These calculated values have been blurred a little, so none is exact

According to approximate HSE06, the Ca_Al-Si_Al complex in 2H-AlN has a binding energy at E_F = the conduction band's bottom of 0.57 eV. At the approximate HSE06 level, one S atom in place of a host Si atom next to one Zn atom in place of a host Si atom in silicon shows a binding energy for all-neutral constituents of 2.95 eV. At the approximate HSE06 level, the first-neighbour pair formed by the Ge_Si substitutional defect and H at an interstitial site in 4H-SiC shows a +1/-1 ionization level above the VBM of 2.4 eV. At the approximate HSE06 level, La on Al's site next to La on Al's site in α-Al2O3 shows a transition level above valence band (+2/+1) of 0.19 eV. According to approximate HSE06, Lu on the Hf sublattice with a single W atom replacing Hf as its nearest neighbour in monoclinic HfO2 has a -1/-2 level below the conduction band minimum of 0.58 eV. At the approximate HSE06 level, Al at a Zr site next to Sr in place of one Hf atom in Hf0.5Zr0.5O2 in hafnia's polar orthorhombic form, with Hf and Zr in alternate (001) planes (remark: the host may rearrange around Al_Zr–Sr_Hf(0); the host may rearrange around Al_Zr–Sr_Hf(-1)) shows a distance of the 0/-1 level below the conduction band of 4.28 eV. At the approximate HSE06 level, a complex of a Ge_Zr substitution and a La_Zr substitution in monoclinic ZrO2 (remark: the host may rearrange around Ge_Zr–La_Zr(+1)) shows a binding energy of the complex formed via Ge_Zr(+1) + La_Zr(0) → Ge_Zr–La_Zr(+1) of 0.37 eV.